amorphous Bi52Sc48 oxide; ML-r2SCAN with HSE06's shift (remark: a learned potential made the glass; this method failed a lab check); predicted Tauc gap: 3.4 eV
non-crystalline SiMgO<sub>x</sub>N<sub>y</sub> (Si:Mg = 74:26, O:N = 66:34); ML-r2SCAN with HSE06's shift (remark: a learned potential made the glass; this method failed a lab check); predicted Tauc gap: 5.4 eV
non-crystalline Si<sub>0.21</sub>As<sub>0.07</sub>Se<sub>0.72</sub>; ML-r2SCAN with HSE06's shift (remark: a learned potential made the glass; this method failed a lab check); predicted Tauc gap: 2.0 eV
amorphous W36S64; ML-r2SCAN with HSE06's shift (remark: a learned potential made the glass; this method failed a lab check); predicted Tauc gap: 2.3 eV
non-crystalline W<sub>0.6</sub>Ge<sub>0.23</sub>Si<sub>0.17</sub>O<sub>2.6</sub>; ML-r2SCAN with HSE06's shift (remark: a learned potential made the glass; this method failed a lab check); predicted Tauc gap: 4.2 eV
non-crystalline Ti<sub>0.64</sub>Ga<sub>0.18</sub>Bi<sub>0.18</sub>O<sub>1.82</sub>; ML-r2SCAN with HSE06's shift (remark: a learned potential made the glass; this method failed a lab check); predicted Tauc gap: 3.8 eV
non-crystalline Hf<sub>0.35</sub>B<sub>0.3</sub>Ta<sub>0.22</sub>Zr<sub>0.13</sub>O<sub>1.96</sub>; ML-r2SCAN with HSE06's shift (remark: a learned potential made the glass; this method failed a lab check); predicted Tauc gap: 5.1 eV
amorphous Co60Zr26Ba14 oxynitride with 13% N; ML-r2SCAN with HSE06's shift (remark: a learned potential made the glass; this method failed a lab check); predicted Tauc gap: 3.6 eV
amorphous Ge3Te39Se58; ML-r2SCAN with HSE06's shift (remark: a learned potential made the glass; this method failed a lab check); predicted Tauc gap: 0.9 eV
non-crystalline Ge<sub>0.32</sub>Te<sub>0.12</sub>S<sub>0.56</sub>; ML-r2SCAN with HSE06's shift (remark: a learned potential made the glass; this method failed a lab check); predicted Tauc gap: 1.6 eV
amorphous C86Y14 oxynitride with 78% N; ML-r2SCAN with HSE06's shift (remark: a learned potential made the glass; this method failed a lab check); predicted Tauc gap: 3.6 eV
non-crystalline Ga<sub>0.43</sub>K<sub>0.12</sub>Te<sub>0.45</sub>; ML-r2SCAN with HSE06's shift (remark: a learned potential made the glass; this method failed a lab check); predicted Tauc gap: 1.2 eV
amorphous In66Zn26W8 oxide; ML-r2SCAN with HSE06's shift (remark: a learned potential made the glass; this method failed a lab check); predicted Tauc gap: 2.5 eV
non-crystalline Sn<sub>0.71</sub>Zr<sub>0.16</sub>In<sub>0.09</sub>Si<sub>0.04</sub>O<sub>1.955</sub>; ML-r2SCAN with HSE06's shift (remark: a learned potential made the glass; this method failed a lab check); predicted Tauc gap: 2.8 eV
non-crystalline Ga<sub>0.12</sub>Ge<sub>0.3</sub>Te<sub>0.39</sub>S<sub>0.19</sub>; ML-r2SCAN with HSE06's shift (remark: a learned potential made the glass; this method failed a lab check); predicted Tauc gap: 0.7 eV
non-crystalline Ge<sub>0.22</sub>Te<sub>0.67</sub>S<sub>0.11</sub>; ML-r2SCAN with HSE06's shift (remark: a learned potential made the glass; this method failed a lab check); predicted Tauc gap: 0.7 eV